Estimated by a model fitted to DFT

Within ML-r2SCAN+rVV10, Nd2O2Se(0001) deposited on TiS2(0001) is found to have an ideal work of separation of 0.56 J/m². Within ML-r2SCAN+rVV10, Pm-3m HfIr3(100) on P4/nmm LiOH(001) (remark: this method failed a lab check: work of separation) is found to have an ideal work of separation of 0.83 J/m². FeRh(110) deposited on FePt(101) was studied in ML-r2SCAN+rVV10, where its ideal work of separation equals 4.29 J/m². Within ML-r2SCAN+rVV10, Au(100) deposited on PdAs2(100) is found to have an ideal work of separation of 2.02 J/m². NbO(100) deposited on SrGa4(112) was studied in ML-r2SCAN+rVV10, where its ideal work of separation equals 2.9 J/m². Within ML-r2SCAN+rVV10, RhTe(10-11) deposited on Rb2Se3(110) (remark: this method failed a lab check: work of separation) is found to have an ideal work of separation of 0.8 J/m². Au(111) deposited on Ti3AlC(111) was studied in ML-r2SCAN+rVV10, where its ideal work of separation equals 4.13 J/m². ScTe(10-10) deposited on KYS2(0001) was studied in ML-r2SCAN+rVV10 (remark: this method failed a lab check: work of separation), where its ideal work of separation equals 0.18 J/m². Within ML-r2SCAN+rVV10, Cr3C2(100) deposited on Nb3B2(111) is found to have an ideal work of separation of 4.86 J/m². Nb5Si3(100) deposited on YCo5(10-10) was studied in ML-r2SCAN+rVV10, where its ideal work of separation equals 4.49 J/m². Pb(111) deposited on Al-terminated 211 MAX-type Nb2AlC(0001) was studied in ML-r2SCAN+rVV10 (remark: this method has passed no lab check, and failed one on pairs that react), where its ideal work of separation equals 1.59 J/m². TiW(100) [bcc (100)] deposited on Ti8C5(0001) was studied in ML-r2SCAN+rVV10, where its ideal work of separation equals 4.79 J/m².